Al6B9Na2S10Se9 (space group C2/m) | ML-r2SCAN+rVV10 | phonon band centre 337 cm-1
BiO3Rb3 (space group P2_13) | ML-r2SCAN+rVV10 | phonon band centre 187 cm-1
Ag2BaF2S2Sr (space group P4mm) | ML-DFT (r2SCAN) | phonon band centre 155 cm-1
Cs4O4Sn (space group P-43n) | ML-DFT (r2SCAN) | phonon band centre 187 cm-1
SrZnTe2O7 (space group Ama2) | ML-DFT (r2SCAN) | phonon band centre 345 cm-1
CaNa4Se6Si2 (space group C2) | ML-DFT (r2SCAN) | phonon band centre 169 cm-1
FMgNSr (space group P4/nmm) | ML-DFT (r2SCAN) | phonon band centre 282 cm-1
YNi2Cu4 (space group I4/mmm) | ML-DFT (r2SCAN) | phonon band centre 165 cm-1